Estimates for ideal, clean interfaces

Calculations on a HfO$_{2}$(100) [P4$_{2}$/nmc]/Sb$_{2}$Te$_{2}$Se(0001) [R$\bar{3}$m] junction with estimated r2SCAN+rVV10 yield a work of separation of 0.48 J/m².
Calculations on an Ag$_{2}$F(10$\bar{1}$0) [P$\bar{3}$m1]/Mo(100) [Im$\bar{3}$m] junction with estimated r2SCAN+rVV10 yield a work of separation of 3.02 J/m².
Calculations on a RuAl$_{2}$(101) [Fddd]/Sr$_{2}$Si(001) [Pnma] junction with estimated r2SCAN+rVV10 yield a work of separation of 1.74 J/m².
With estimated r2SCAN+rVV10, we obtain for a SrPd$_{2}$(110) [Fd$\bar{3}$m]/LaPt$_{2}$(110) [Fd$\bar{3}$m] junction a work of separation of 3.23 J/m².
Calculations on an Ag$_{2}$SO$_{4}$(011) [Fddd]/BaTiO$_{3}$(11$\bar{2}$0) [R3m] junction with estimated r2SCAN+rVV10 yield a work of separation of 1.33 J/m².
Calculations on a MgWO$_{4}$(010) [P2/c]/GeO$_{2}$(10$\bar{1}$0) [P3$_{1}$21] junction with estimated r2SCAN+rVV10 yield a work of separation of 1.49 J/m².
With estimated r2SCAN+rVV10, we obtain for a Nb$_{3}$Si(100) [P4$_{2}$/n]/Hf$_{3}$Te$_{2}$(001) [I4/mmm] junction a work of separation of 1.43 J/m².
With estimated r2SCAN+rVV10, we obtain for a NiSi$_{2}$(111) [Fm$\bar{3}$m]/W(100) [Im$\bar{3}$m] junction a work of separation of 4.85 J/m².
Calculations on a Mo$_{2}$C(111) [Pbcn]/Rb$_{2}$S$_{3}$(110) [Cmc2$_{1}$] junction with estimated r2SCAN+rVV10 (remark: this method failed a lab check: work of separation) yield a work of separation of 1.57 J/m².
Calculations on a Mo$_{3}$Ga(110) [Pm$\bar{3}$n]/SrCN$_{2}$(01$\bar{1}$2) [R$\bar{3}$m] junction with estimated r2SCAN+rVV10 (remark: this method failed a lab check: work of separation) yield a work of separation of 1.72 J/m².
With estimated r2SCAN+rVV10, we obtain for Pm-3m CoAl(100) on Fd-3m Ge(111) (remark: this method failed a lab check: work of separation) a work of separation of 4.02 J/m².
With estimated r2SCAN+rVV10, we obtain for a ZnS(110) [F$\bar{4}$3m]/InNbO$_{4}$(110) [P2/c] junction a work of separation of 1.22 J/m².
Calculations on a PaAs(100) [Fm$\bar{3}$m]/Ni$_{2}$In$_{3}$(01$\bar{1}$1) [P$\bar{3}$m1] junction with estimated r2SCAN+rVV10 yield a work of separation of 1.59 J/m².
Calculations on a Ti$_{6}$Ge$_{5}$(010) [Ibam]/SrZn$_{2}$P$_{2}$(10$\bar{1}$1) [P$\bar{3}$m1] junction with estimated r2SCAN+rVV10 (remark: this method failed a lab check: work of separation) yield a work of separation of 1.01 J/m².
Calculations on a Ni$_{3}$Sn$_{4}$(100) [C2/m]/Ti$_{2}$AlC(0001) [P6$_{3}$/mmc] junction with estimated r2SCAN+rVV10 yield a work of separation of 3.83 J/m².
Calculations on a Mo$_{3}$Te$_{4}$(10$\bar{1}$1) [R$\bar{3}$]/C(100) [Fd$\bar{3}$m] junction with estimated r2SCAN+rVV10 (remark: this method failed a lab check: work of separation) yield a work of separation of 1.17 J/m².